According to ML-r2SCAN, crystalline OsV on amorphous ZrO2 with 7 O/nm² between them (remark: a learned potential made the glass; this method failed a lab check) has a WF_eff of 4.62 eV. According to ML-HSE06, Cs3K2Ag2B2AsAu2 (C2) has an estimated band gap of 1.32 eV. At the ML model of a dielectric-dependent hybrid+SOC level, the LaGa0.75In0.25O3/Ba0.5Sr0.5TiO3 heterojunction, pseudomorphic on K0.5Ag0.5NbO3(001) (remark: this method failed a lab check) shows a valence-band offset (LaGa0.75In0.25O3 minus Ba0.5Sr0.5TiO3) of -0.34 eV. According to ML-RPBE, the (100) CuAsSe surface (Pnma, No. 62) has a RPBE adsorption energy of H of 0.54 eV.